monoclinic Y6Sn17P3SeS3 in #12 was studied in ML-r2SCAN+rVV10, where its bulk elastic modulus equals 61 GPa.

Within ML-r2SCAN, tetragonal Al2ZnIn2HgS8 in #82 is found to have a bulk elastic modulus of 43.5 GPa.

Within ML-PBEsol, orthorhombic La2IrPdSi4 in #38 is found to have a bulk elastic modulus of 123 GPa.

orthorhombic S3Nb2Ge6 in #38 was studied in ML-r2SCAN, where its bulk elastic modulus equals 87 GPa.

Within ML-r2SCAN, orthorhombic CaZrVPO8 in #35 is found to have a bulk elastic modulus of 134 GPa.

LiRa2CuAs2 in Pmmn was studied in ML-r2SCAN+rVV10, where its bulk elastic modulus equals 41.9 GPa.

Within ML-r2SCAN, orthorhombic Ti3NbAuGe7 in #25 is found to have a bulk elastic modulus of 127 GPa.

Within ML-r2SCAN, tetragonal K3RbHf2O6 in #79 is found to have a bulk elastic modulus of 56 GPa.

tetragonal Mn3AsN4 in #121 was studied in ML-r2SCAN, where its bulk elastic modulus equals 130 GPa.

monoclinic Mg4RhAu in #12 was studied in ML-PBEsol, where its bulk elastic modulus equals 73 GPa.

rhombohedral ordered YTe0.5S0.5 in #160 was studied in ML-r2SCAN+rVV10, where its bulk elastic modulus equals 82 GPa.

GdPdPb in P-62m was studied in ML-r2SCAN, where its bulk elastic modulus equals 89 GPa.

Within ML-r2SCAN, hexagonal Sc2NbF9 in #194 is found to have a bulk elastic modulus of 90 GPa.

CaAs2O6 in P-31m was studied in ML-r2SCAN, where its bulk elastic modulus equals 136 GPa.

monoclinic RbSn2Sb2 in #12 was studied in ML-r2SCAN+rVV10, where its bulk elastic modulus equals 25.0 GPa.

Within ML-r2SCAN, trigonal BaHgTe in #156 is found to have a bulk elastic modulus of 25.4 GPa.